Estimated by a model fitted to DFT

Task: estimate the ML-estimated r2SCAN+rVV10 result for rhombohedral Ni3S2(01-12) covered by cubic SrMg(110).
Answer: interface separation energy 2.3 J/m^2

Task: estimate the ML-estimated r2SCAN+rVV10 result for orthorhombic YCuS2(100) covered by pyrite-type RuSe2(100).
Answer: interface separation energy 0.9 J/m^2

Task: estimate the ML-estimated r2SCAN+rVV10 result for tetragonal TiAl3(101) covered by hexagonal Dy(0001).
Answer: interface separation energy 2.9 J/m^2

Task: estimate the ML-estimated r2SCAN+rVV10 result for tetragonal Pd4Se(100) covered by fcc Pt(111).
Answer: interface separation energy 3.4 J/m^2

Task: estimate the ML-estimated r2SCAN+rVV10 result for rhombohedral KLuS2(10-14) covered by cubic Ir(100) (remark: this method failed a lab check: work of separation).
Answer: interface separation energy 1.5 J/m^2

Task: estimate the ML-estimated r2SCAN+rVV10 result for cubic K2PdCl6(111) covered by tetragonal YPO4(100).
Answer: interface separation energy 0.6 J/m^2

Task: estimate the ML-estimated r2SCAN+rVV10 result for rhombohedral MgB9N(0001) covered by rhombohedral Ba3As2O8(0001).
Answer: interface separation energy 0.8 J/m^2

Q: What does ML-estimated r2SCAN+rVV10 give for Pm-3m LaMg(100) on P4/mmm FePt(100)?
A: The interface separation energy is 3.5 J/m^2.

Q: What does ML-estimated r2SCAN+rVV10 give for tetragonal TiAl3(001) covered by orthorhombic Ru5Si3(110)?
A: The interface separation energy is 4.7 J/m^2.

Task: estimate the ML-estimated r2SCAN+rVV10 result for cubic TiIr3(110) covered by face-centered cubic Ni(111).
Answer: interface separation energy 4.4 J/m^2

Q: What does ML-estimated r2SCAN+rVV10 give for I4/mcm W2B(101) on P63mc CdSe(10-10) (remark: this method failed a lab check: work of separation)?
A: The interface separation energy is 1.8 J/m^2.

Task: estimate the ML-estimated r2SCAN+rVV10 result for Pbam Ru5Si3(010) on Cmcm LaRh(010).
Answer: interface separation energy 3.2 J/m^2

Task: estimate the ML-estimated r2SCAN+rVV10 result for tetragonal CrO2(100) covered by bcc Mo(100).
Answer: interface separation energy 3.2 J/m^2

Q: What does ML-estimated r2SCAN+rVV10 give for trigonal Ni2In3(10-10) covered by β′-TaRu(110)?
A: The interface separation energy is 3.8 J/m^2.

Task: estimate the ML-estimated r2SCAN+rVV10 result for tetragonal Ba2HfS4(001) covered by cubic LuS(100) (remark: this method failed a lab check: work of separation).
Answer: interface separation energy 0.8 J/m^2

Task: estimate the ML-estimated r2SCAN+rVV10 result for body-centered tetragonal In(110) covered by L12 ThRh3(100).
Answer: interface separation energy 4 J/m^2

Task: estimate the ML-estimated r2SCAN+rVV10 result for Fd-3m HfW2(100) on P2/c ScTaO4(110) (remark: this method failed a lab check: work of separation).
Answer: interface separation energy 2.2 J/m^2

Task: estimate the ML-estimated r2SCAN+rVV10 result for hexagonal Zr5Si3(10-10) covered by hexagonal HfB2(10-11).
Answer: interface separation energy 4.1 J/m^2

Task: estimate the ML-estimated r2SCAN+rVV10 result for tetragonal Ba3SiO5(112) covered by cubic RuAl(110) (remark: this method failed a lab check: work of separation).
Answer: interface separation energy 0.5 J/m^2

Q: What does ML-estimated r2SCAN+rVV10 give for tetragonal AlInAs2(001) [zincblende (100)] covered by stannite Cu2CdGeTe4(001)?
A: The interface separation energy is 1 J/m^2.

Q: What does ML-estimated r2SCAN+rVV10 give for tetragonal CuAl2(101) covered by cubic La(100)?
A: The interface separation energy is 2.5 J/m^2.

Q: What does ML-estimated r2SCAN+rVV10 give for I41md TaAs(001) on I41/a SrMoO4(001) (remark: this method failed a lab check: work of separation)?
A: The interface separation energy is 1.9 J/m^2.

Task: estimate the ML-estimated r2SCAN+rVV10 result for L12 ThRh3(110) covered by cubic La(100).
Answer: interface separation energy 4.3 J/m^2

Q: What does ML-estimated r2SCAN+rVV10 give for P4/mmm FePt(101) on R-3m TlBiS2(0001) (remark: this method failed a lab check: work of separation)?
A: The interface separation energy is 0.7 J/m^2.